crystal & symmetry & method & intraband plasma frequency [eV] \\
\hline
LaCr$_{3}$Te$_{3}$S$_{3}$ & P-31c, #163 & ML-DFT-r2SCAN & 0.6 \\
BaHoGePtAu & P6$_{3}$mc, #186 & ML-DFT-r2SCAN & 2.9 \\